Surrogate-model predictions

| Formula | Space group | System | Method | Result |
|---|---|---|---|---|
| SrZr(PO4)2 | P21/c | temperature: 300 | ML-r2SCAN | average LTC at 300 K excluding isotope scattering, from r2SCAN Boltzmann transport calculations 1.67 W m-1 K-1 |
| 1L PdS2/Au(110) interface | - | - | ML-r2SCAN+rVV10 | unrelaxed separation energy per unit area 0.85 J/m² |
| BaZn6Pd7F42 | No. 148 | - | ML-r2SCAN | m_h 11.9 m_0 |
| Cs2BaI4 | No. 148 | - | ML-r2SCAN | m_h 4.6 m_0 |
| Li8HfO6 | No. 148 | (10-11)-oriented surface | ML-r2SCAN | ionization energy 4.44 eV |
| ZrZn4 | No. 74 | zirconium–zinc anti-site defect pair, charge: 0 | ML-r2SCAN | antisite pair formation energy (nearby sites) 1.92 eV |
| Ta9Te8 | P1 | (10-4) surface | an ML model of the study of adsorption in HSE06 (starting from r2SCAN's structures) | E_ads(H) from HSE06 -0.54 eV |
| Cs4Hf5O12 | No. 164 | (0001)-oriented surface | ML-r2SCAN+rVV10 | ionization energy 4.01 eV |